ML-r2SCAN predicts that InAuSr (Pnma) has an unscreened Drude plasma energy of 3.38 eV.

ML-r2SCAN+rVV10 gives Bi<sub>4</sub>InY<sub>5</sub> (I4/m) an unscreened Drude plasma energy of 2.40 eV.

ML-r2SCAN gives MoNiCr<sub>3</sub>V<sub>4</sub>Zr (P4/mmm) an unscreened Drude plasma energy of 3.52 eV.

ML-r2SCAN predicts that InCuIrSc (F-43m) has an unscreened Drude plasma energy of 5.49 eV.

ML-r2SCAN gives Nb3V3Cu4As8 (P3) an unscreened Drude plasma energy of 1.65 eV.

ML-r2SCAN gives IrCuCaSb<sub>2</sub> (I-4m2) an unscreened Drude plasma energy of 4.24 eV.

ML-r2SCAN+rVV10 predicts that PbLa<sub>4</sub>O<sub>2</sub>Se (I4/mmm) has an unscreened Drude plasma energy of 2.99 eV.

ML-r2SCAN gives YPdGa11 (C2/m) an unscreened Drude plasma energy of 5.74 eV.

ML-r2SCAN gives Ir<sub>4</sub>Ga<sub>5</sub>AlMg<sub>3</sub>Y<sub>2</sub> (Pm) an unscreened Drude plasma energy of 4.03 eV.

ML-r2SCAN gives Y<sub>6</sub>PS<sub>5</sub> (C2/m) an unscreened Drude plasma energy of 5.12 eV.

ML-r2SCAN predicts that Cr<sub>8</sub>Al<sub>8</sub>Zr<sub>7</sub>Y (P2/m) has an unscreened Drude plasma energy of 1.81 eV.

ML-r2SCAN gives Ni4Ir4Cu (I4/mmm) an unscreened Drude plasma energy of 4.28 eV.